Estimates, from a fitted model

Columns: ML-estimated formation enthalpy [eV per atom]; ML-estimated volume per atom [Å³/atom]; ML-estimated coefficient of thermal expansion [10⁻⁶/K]; ML-estimated Young's modulus [GPa]; ML-estimated bulk modulus [GPa]
Na2SiBr4Cl2, -1.49, 29.2, 35, 14.7, 13.2
Nb$_{3}$Si$_{2}$, -0.67, 15.84, 8, 300, 197
KH2ClO, -1.50, 16.40, 33, 23.0, 17.8
CaK$_{2}$O$_{4}$, -1.72, 16.66, 25, 54, 44.6
Zr$_{0.96}$K$_{0.04}$H$_{1.96}$ (I4/mmm, no. 139), -0.57, 9.56, 9, 77, 107
Cs$_{2}$AgYBr$_{6}$ (Fm$\bar{3}$m, no. 225), -1.90, 35.1, 28, 24.3, 20.9
Zn0.4Cu0.6Cr2S4, -0.85, 17.45, 9, 103, 94
Lu$_{4}$O, -1.25, 22.2, 12, 111, 77
La$_{3}$Fe$_{5}$S$_{12}$ (Ia$\bar{3}$d, no. 230), -1.30, 20.6, 12, 69, 59
Ho$_{3}$O$_{4}$, -3.88, 14.94, 8, 173, 147
SrHf$_{6}$, -0.01, 24.4, 8, 106, 79
Rb$_{2}$In$_{2}$SnI$_{12}$, -0.82, 43.8, 33, 13.1, 9.5
La$_{2}$MnO$_{3}$, -3.12, 15.51, 11, 144, 112
RbGe$_{4}$H$_{4}$BrN$_{2}$O$_{3}$, -0.91, 16.57, 21, 29.6, 17.9
Cu2SiO4 (Pnma), -1.80, 10.72, 9, 139, 100
Te$_{2}$Cu$_{3}$ (Cmcm, no. 63), -0.13, 19.79, 16, 58, 69
BrF, -0.58, 21.9, 46, 15.4, 9.6
K$_{2}$YRu$_{2}$, 0.07, 33.4, 26, 24.0, 21.5
Sc0.95Dy0.05N0.87O0.1, -2.23, 11.60, 9, 353, 201
CrGaN2, -0.65, 9.73, 7.5, 349, 233
Ca$_{15}$Cd$_{2}$Cl$_{6}$O$_{14}$, -3.02, 16.41, 16, 112, 80
Ba$_{2}$CO$_{4}$, -2.74, 16.66, 18, 52, 60
SbIO, -0.93, 25.4, 23, 37.3, 25.8
Se$_{0.62}$Te$_{0.38}$, -0.03, 28.6, 28, 36.6, 18.7